Machine-learning estimates, not calculations

## tetragonal NbTe4 (110) on a cubic NiSi2 (110) substrate
estimated r2SCAN+rVV10 results
work of separation: 0.7 J/m²

## orthorhombic CsCuO (100) on a cubic BAs (110) substrate
estimated r2SCAN+rVV10 results
work of separation: 0.5 J/m²

## rhombohedral Cs2O (0001) on a trigonal CaZn2P2 (0001) substrate
estimated r2SCAN+rVV10 results
work of separation: 0.3 J/m²

## rhombohedral Zr3O (10-11) on an orthorhombic CaTi2O4 (001) substrate
estimated r2SCAN+rVV10 results
work of separation: 2.6 J/m²

## Ce (111)/Fe2P-type Pd2Si (10−11)
estimated r2SCAN+rVV10 results
remark: this method has passed no lab check, and failed one on pairs that react
work of separation: 3.1 J/m²

## tetragonal LaOCl (001) on a rhombohedral AgInO2 (01-12) substrate
estimated r2SCAN+rVV10 results
work of separation: 0.5 J/m²

## monoclinic Nb2Se3 (10-1) on a hexagonal Lu (10-11) substrate
estimated r2SCAN+rVV10 results
work of separation: 2.2 J/m²

## hexagonal C (0001) on a trigonal Li2ZrF6 (10-11) substrate
estimated r2SCAN+rVV10 results
remark: this method failed a lab check: work of separation
work of separation: 0.2 J/m²

## hexagonal Ho (0001) on a cubic BaMoO3 (111) substrate
estimated r2SCAN+rVV10 results
work of separation: 3.2 J/m²

## Pnnm NiSb2(010) on P21 HfZrO4(102) [ferroelectric hafnia (210)]
estimated r2SCAN+rVV10 results
remark: this method failed a lab check: work of separation
work of separation: 0.6 J/m²

## hexagonal TaGe2 (10-10) on a cubic AgSbF6 (110) substrate
estimated r2SCAN+rVV10 results
remark: this method failed a lab check: work of separation
work of separation: 2.7 J/m²

## Pm-3m Ni3Si(111) on F-43m AlSb(111)B
estimated r2SCAN+rVV10 results
remark: this method failed a lab check: work of separation
work of separation: 2.3 J/m²